Estimates, from a fitted model

For each compound: ML-estimated formation enthalpy per atom [eV/atom]; ML-estimated average volume per atom [Å³]
monoclinic Ba2Br10Cu3 [C2/m, no. 12] is -1.31 29.7
Nb3O24Sr6W2Y3 is -3.21 13.78
barium hexafluoroplatinate (BaPtF6) is -2.61 14.43
AgLiO is -1.09 13.66
Eu0.08Si3Yb0.92 is -0.41 17.39
B5H6Se4 is -0.14 15.09
F3O2TlYb2 is -3.45 14.73
PbW4 is 0.28 17.10
Ag2CrS4 is -0.35 21.5
H4S4Si6 is -0.29 20.4
Ca6Hf3Hg4Sc is -0.33 27.5
AsF8Yb is -3.02 14.47
CeLi is 0.03 29.3
strontium magnesium tantalate (Sr3MgTa2O9) is -3.34 12.82
Se3TiZn is -1.05 22.4
Cs3PO4 [Pnma] is -2.45 21.7
Mg3Pb is -0.14 23.8
ILiSe is -0.82 27.9
BaLu2O4 is -3.64 15.05
tetragonal O7Sc2Se2 [P42/ncm, no. 138] is -2.29 13.59
NaAg2HPb4Br12 is -0.89 28.9
Cl6Cs2LuRb is -2.49 35.0
Cs2O4SiZn is -2.46 18.00
FeGe2Mg is -0.18 15.96
SmV2 is 0.06 19.54
FeBi2O4 is -1.35 15.49
As0.54P0.46 is -0.03 20.9
TbHf24Nb3Al2 is -0.11 21.7
Ir3Zn2 is -0.16 14.09
TbYb2Ge6Mo6 is -0.47 17.71
CeMg2 is -0.12 28.0
FeMgO2 is -2.29 9.91